These calculated values have been blurred a little, so none is exact

crystal & case & method & remark & result \\
\hline
α-Al2O3 & single Ca atom replacing Al immediately neighbouring the Zr-on-Al substitution & approximate HSE06 & - & (0/-1) level measured from the valence band maximum 5.56 eV \\
monoclinic HfO2 & F on O's site & approximate HSE06 & - & transition level above valence band (0/-1) 5.76 eV \\
α-GaN & O at a site normally held by N immediately neighbouring an empty N lattice site & approximate HSE06 & - & +1/0 thermodynamic level (from VBM) 2.87 eV \\
monoclinic ZrO2 & C on O's site next to Y on Zr's site & approximate HSE06 & C_O–Y_Zr(+5) may not be converged & +5/+3 ionization level above the VBM 2.23 eV \\